Estimates, from a fitted model

# ML-estimated static permittivity; ML-estimated band gap [electron-volts]
Y2Sn2Se2O5 | 16.5 2.1
ErIrSbO6 | 13.0 1.0
Ba2Mg0.99Cu0.01WO6 | 18.2 3.4
CoGa2Se4 | 10.8 1.9
LiVCdO4 | 9.7 3.2
Bi2Hf2O5S2 | 75 1.9
Ba2CoSn2O7 | 13.0 2.4
Sr3CaNb2O9 | 32.8 3.9
Co3BiO6 | 18.1 1.2
Tb3Nd3Ga4O15 | 15.4 4.3
Ba2Y0.05Ho0.95NbCe0.018O6.036 | 40.1 3.8
TbVS4 | 12.2 1.5
Sr2PrTaPtO8 | 20.6 2.4
Ca4NdZrTa3O15 | 27.7 4.6
Pbcn ErTiNbO6 | 24.9 3.6
ordered Ba0.5Ca0.5CrO4 | 9.1 2.6
FeAl2S4 | 10.4 1.9
MgZrTa0.8Nb1.2O8 | 24.1 4.2
Li0.12Ni0.88O | 12.0 3.8
CuH2 | 11.8 2.9
ordered ZnGa2SiAs3.5P0.5 | 12.6 1.8
MgS7Si2Sr2 | 9.0 4.0
Ba2EuTaO6 | 36.1 3.8
AgNO | 7.0 2.4